Estimated by a model fitted to DFT

theta-Al2O3 in C2/m, Sc on Al's site next to a vacancy of O | ML-predicted HSE06 hybrid DFT (remark: shallow levels aren't counted) | trap level Et − Ev (+2/0) 3.24 eV
3C-SiC in F-43m, interstitial N next to interstitial Na | ML-estimated HSE06 hybrid DFT (remark: shallow levels aren't counted) | trap level Et − Ev (+2/+1) 0.42 eV
monoclinic HfO2 in P21/c, Fe on Hf's site next to a vacancy of Hf | ML-predicted HSE06 hybrid DFT (remark: shallow levels aren't counted) | trap level Et − Ev (-3/-4) 2.4 eV
Si, F_Si-Niᵢ associate | ML-HSE06 hybrid DFT (remark: shallow levels aren't counted) | trap level Et − Ev (0/-1) 0.81 eV
monoclinic InGaZnO₄ in P2/m, Cd_In-Fe_Ga associate, atomically ordered alloy | estimated HSE06 hybrid DFT (remark: shallow levels aren't counted) | trap level Et − Ev (+1/0) 0.32 eV
cubic C in Fd-3m, Te_C-Clᵢ associate | ML-HSE06 hybrid DFT (remark: shallow levels aren't counted) | trap level Et − Ev (0/-1) 4.54 eV
cubic BN, As_B-N_B associate | surrogate HSE06 hybrid DFT (remark: shallow levels aren't counted) | trap level Et − Ev (0/-1) 4.83 eV